Rough figures, taken from calculations and perturbed at random.

Question: For substitutional B on the Al, Ga or In site at the In0.5Al0.5P/In0.5Ga0.5P(001) heterointerface (1.55×10¹⁴ per cm²), what is the energy on the Ga site in the eighth atomic layer of In0.5Ga0.5P relative to the main interface site in approximate r²SCAN? Answer: 0.02 eV.
The entry for a Ga–Y defect pair (GaAl–YAl) in 2H-aluminium nitride records the approximate HSE06 donor ionization energy (+1/0) as 5.62 eV.
The charge-state transition level (+4/+2) referenced to the VBM that approximate HSE06 assigns to an As–Li defect pair (AsN–LiGa) in wurtzite gallium(III) nitride (P63mc, No. 186) (remark: As_N–Li_Ga(+4) can rearrange into a lower defect; As_N–Li_Ga(+4) may not be converged; As_N–Li_Ga(+2) can rearrange into a lower defect; As_N–Li_Ga(+2) has rearranged away from the named sites; As_N–Li_Ga can rearrange into a lower defect; a lower state of As_N–Li_Ga(+4) may be missing) is 0.5 eV.
When Pt migration by the vacancy mechanism in Nb (Im-3m, bcc, on Nb's site, paired with a vacancy of Nb) is treated with approximate r²SCAN, the activation energy for diffusion is 4.34 eV.
Note that the approximate PBE0 binding energy of the complex for Fe_Ga^{+1} + S_O^{+4} -> (Fe_Ga-S_O)^{+5} (positive means attraction) for a Fe–S defect pair (FeGa–SO) in β-gallia (remark: Fe_Ga–S_O(+5) may not be converged; the host may rearrange around Fe_Ga–S_O(+5); S_O(+4) may not be converged; the host may rearrange around S_O(+4)) is 0.4 eV.
The approximate HSE06 result for the barrier to long-range migration in three dimensions of Pt migration by the interstitial mechanism in Sc2O3 (Ia-3, bixbyite, charge +2) is about 1.4 eV.
With the approximate r²SCAN functional, the charge-state transition level (+2/+1) referenced to the VBM for a Ga–vacancy defect pair (GaAl–VN) in w-aluminium nitride works out to 0.18 eV.
The entry for the HfO2–crystalline TiWN2 interface (remark: a learned potential made the glass) records the approximate r²SCAN unrelaxed work of separation as 2.7 J/m^2.
The approximate r²SCAN functional places the charge-state transition level (+1/-1) referenced to the VBM for a Bi–S defect pair (BiGe–SGe) in germanium-I at about 0.35 eV.
With the approximate r2SCAN+rVV10 with HSE06 band edges functional, the valence band offset of MoTe2 with respect to Cu2WS4 for a Cu2WS4/MoTe2 heterobilayer (remark: this method failed a lab check: barrier for holes) works out to 1.64 eV.
The approximate r²SCAN prediction for the energy at the top of the highest solute-atom jump of O-vacancy-assisted migration of O-site S in rutile titania (+2 charge state) is about 0.37 eV.
As for an Y–vacancy defect pair (YAl–VO) in α-aluminium oxide (R-3c, No. 167), the binding energy of the complex for Y_Al^{0} + v_O^{+1} -> (Y_Al-v_O)^{+1} (positive means attraction) with approximate r²SCAN comes out at 0.78 eV.
